Learned estimates of DFT results for real and hypothetical materials

We ran ML-r2SCAN+rVV10 on Bi4InSe7 (P-3m1) and found that its mass density is 7.37 g/cm3.

When Y2ZrO5 (C2/m) is calculated with ML-r2SCAN meta-GGA, the mass density is 5.22 g/cm3.

We ran ML-r2SCAN+U+rVV10 on Mn2GeAs3H9Br3Cl4 (C2/m) and found that its mass density is 3.17 g/cm3.

We ran ML-r2SCAN0 on Na3Ca2SbO6 (C2/m) and found that its mass density is 3.97 g/cm3.

When SrHgSiS4 (Pna21) is calculated with ML-r2SCAN meta-GGA, the mass density is 4.35 g/cm3.

When Mn5Pt6Zr (Immm) is calculated with ML-r2SCAN meta-GGA, the mass density is 13.9 g/cm3.

We ran ML-r2SCAN meta-GGA on Mo3S3I (R-3) and found that its mass density is 5.71 g/cm3.

When CoFeP3 (P-4c2) is calculated with ML-r2SCAN meta-GGA, the mass density is 5.73 g/cm3.

When Cr3Sb(PO4)4 (Cmc21) is calculated with ML-r2SCAN+U, the mass density is 3.85 g/cm3.

When ZrTiWN4 (P2/m) is calculated with ML-r2SCAN meta-GGA, the mass density is 7.96 g/cm3.

When Na7NbSb4 (P-43m) is calculated with ML-HSE06 hybrid DFT, the mass density is 3.32 g/cm3.

When SrLu6PbO12 (R3) is calculated with ML-HSE06 hybrid DFT, the mass density is 8.95 g/cm3.